1. InLuBr3 (indium lutetium bromide) (No. 14), (110) surface plane: ML-DFT-r2SCAN surface energy γ 0.07 J/m2
2. Mg-Rh-Ag compound MgRh5Ag2 (No. 139), (101) surface plane: ML-DFT-r2SCAN surface energy γ 1.79 J/m2
3. Cs2InCrF6 (cesium indium chromium fluoride) (No. 225), (111) surface plane: ML-r2SCAN+rVV10 surface energy γ 0.33 J/m2
4. Hg2I3Cl (No. 8), (110) surface plane: ML-r2SCAN+rVV10 surface energy γ 0.17 J/m2
5. Ni-Pt compound NiPt (No. 51), (101) surface plane: ML-DFT-r2SCAN surface energy γ 1.91 J/m2
6. Mg-Au-Ga compound MgAuGa (No. 129), (110) surface plane: ML-DFT-r2SCAN surface energy γ 0.79 J/m2
7. CuZrMg (Pnma), (101) surface: ML-DFT-r2SCAN surface energy γ 1.43 J/m2
8. Ge2WRe (Fm-3m), (100) surface: ML-DFT-PBEsol surface energy γ 1.32 J/m2
9. Dy-Pd-Au compound DyPdAu (No. 189), (20-21) surface plane: ML-DFT-r2SCAN surface energy γ 1.18 J/m2
10. Sc2SiS4 (C2/m), (31-2) surface: ML-r2SCAN+rVV10 surface energy γ 0.49 J/m2
11. La2MgSi2 (lanthanum magnesium silicide) (No. 127), (301) surface plane: ML-DFT-r2SCAN surface energy γ 1.14 J/m2
12. Ho4MgBi3Te4 (holmium magnesium bismuth telluride) (No. 4), (010) surface plane: ML-r2SCAN+rVV10 surface energy γ 0.66 J/m2